Properties predicted by machine learning (not simulated directly)

| Crystal | Space group | System | Functional | Remark | Result |
|---|---|---|---|---|---|
| spinel Mg2GeO4 | - | vacancy on the Mg sublattice | ML-HSE06 hybrid DFT | further charges may be stable | (1+/0) level relative to the valence band maximum 1.05 eV |
| VAuPdAs | I-4m2 | - | ML-r2SCAN meta-GGA | - | incompressibility 132 GPa |
| Li3Mg2ZnAs3 | I-4m2 | - | ML-r2SCAN+rVV10 | - | estimated band gap E_g 1.54 eV |
| Ac2ClO2F | P21/c | - | ML-PBE0 | - | estimated band gap E_g 6.18 eV |